Machine-learning estimates, not calculations

- Pt(100) (Fm-3m)/YbSi2(11-21) (P6/mmm) interface: surrogate r²SCAN+rVV10 work of separation W_sep 4.9 J/m2
- BaAgSb(10-10) (P63/mmc)/SiO2(001) (P41212) interface: surrogate r²SCAN+rVV10 work of separation W_sep 1.5 J/m2
- Pnma PtSi(100) on Fm-3m Fe3Al(111): surrogate r²SCAN+rVV10 work of separation W_sep 4.4 J/m2
- NbGe2(0001) (P6222)/Y3GaO6(110) (Cmc21) interface: surrogate r²SCAN+rVV10 (remark: this method failed a lab check: work of separation) work of separation W_sep 1 J/m2
- TaN(11-20) (P-62m)/GeO2(100) (P42/mnm) interface: surrogate r²SCAN+rVV10 (remark: this method failed a lab check: work of separation) work of separation W_sep 1.8 J/m2
- TaP(001) (I41md)/BaNiO3(11-20) (P63/mmc) interface: surrogate r²SCAN+rVV10 (remark: this method failed a lab check: work of separation) work of separation W_sep 5.3 J/m2
- HoTl(100) (Pm-3m)/TbHg(100) (Pm-3m) interface: surrogate r²SCAN+rVV10 work of separation W_sep 3.3 J/m2
- GdScO3(110) (Pnma)/GeO2(10-10) (P3121) interface: surrogate r²SCAN+rVV10 work of separation W_sep 2.6 J/m2
- NbSe2(0001) (P63/mmc)/Sb2Te2Se(0001) (R-3m) interface: surrogate r²SCAN+rVV10 (remark: this method failed a lab check: work of separation) work of separation W_sep 0.3 J/m2
- BaNbO3(110) (Pm-3m)/YSi(010) (Cmcm) interface: surrogate r²SCAN+rVV10 work of separation W_sep 1.5 J/m2
- CuPd(110)/valentinite-type Sb2O3(100) stack: surrogate r²SCAN+rVV10 (remark: this method failed a lab check: a work of adhesion's change between two substrates) work of separation W_sep 0.7 J/m2
- RbTmS2(10-14) (R-3m)/GeO2(100) (P42/mnm) interface: surrogate r²SCAN+rVV10 work of separation W_sep 0.7 J/m2
- Si2N2O(110) (Cmc21)/CaTiO3(100) (Pnma) interface: surrogate r²SCAN+rVV10 work of separation W_sep 1.5 J/m2
- Pb(111) (Fm-3m)/Ti2O(01-11) (P-3m1) interface: surrogate r²SCAN+rVV10 work of separation W_sep 1.7 J/m2
- Fmmm Rb2P3(001) on F-43m TmNiSb(110): surrogate r²SCAN+rVV10 work of separation W_sep 0.5 J/m2
- ZnGa2O4(100) (Fd-3m)/KErS2(10-14) (R-3m) interface: surrogate r²SCAN+rVV10 work of separation W_sep 1.1 J/m2
- GdSb(100) (Fm-3m)/V8N(100) (P42/mnm) interface: surrogate r²SCAN+rVV10 work of separation W_sep 2.9 J/m2
- InBi(102) (P4/nmm)/Fe2O3(01-12) (R-3c) interface: surrogate r²SCAN+rVV10 (remark: this method failed a lab check: work of separation) work of separation W_sep 0.7 J/m2
- Pd(001)/Si-terminated X1 oxyorthosilicate-type La2SiO5(010) stack: surrogate r²SCAN+rVV10 (remark: this method failed a lab check: a work of adhesion's change between two substrates) work of separation W_sep 1 J/m2
- TiW(110) (Fd-3m) [bcc (110)]/CdZnTe2(112) (P-4m2) [zincblende (110)] interface: surrogate r²SCAN+rVV10 (remark: this method failed a lab check: work of separation) work of separation W_sep 2.1 J/m2
- Cu(100) (Fm-3m)/TiSi(110) (Pnma) interface: surrogate r²SCAN+rVV10 work of separation W_sep 3 J/m2
- Mo5Si3(110) (I4/mcm)/RbErO2(10-14) (R-3m) interface: surrogate r²SCAN+rVV10 (remark: this method failed a lab check: work of separation) work of separation W_sep 1.3 J/m2
- TiSe(10-10) (P63/mmc)/Pd2Ge(10-10) (P-62m) interface: surrogate r²SCAN+rVV10 work of separation W_sep 2 J/m2
- P63/mmc LaSeF(0001) on P-3m1 CaMg2Sb2(10-11): surrogate r²SCAN+rVV10 work of separation W_sep 0.9 J/m2
- Co2B(110) (I4/mcm)/FePt(001) (P4/mmm) interface: surrogate r²SCAN+rVV10 work of separation W_sep 4.4 J/m2
- Cmcm ZrSi2(010) on Cmc21 Rb2S3(110): surrogate r²SCAN+rVV10 (remark: this method failed a lab check: work of separation) work of separation W_sep 1.5 J/m2
- GeO2(110) (P42/mnm)/SrAs(10-10) (P-62m) interface: surrogate r²SCAN+rVV10 work of separation W_sep 1.6 J/m2
- Ni3Se2(01-12) (R32)/HfN(100) (Fm-3m) interface: surrogate r²SCAN+rVV10 work of separation W_sep 1.3 J/m2
- Mo2C(101) (Pbcn)/Na(110) (Im-3m) interface: surrogate r²SCAN+rVV10 work of separation W_sep 1.4 J/m2
- La(110) (Fm-3m)/W(100) (Pm-3n) interface: surrogate r²SCAN+rVV10 work of separation W_sep 3.7 J/m2
- Zr(0001) (P63/mmc)/CaBr2(100) (Pnnm) interface: surrogate r²SCAN+rVV10 (remark: this method failed a lab check: work of separation) work of separation W_sep 1 J/m2
- P-6m2 NbN(10-11) on F-43m AlSb(111)A: surrogate r²SCAN+rVV10 (remark: this method failed a lab check: work of separation) work of separation W_sep 2.3 J/m2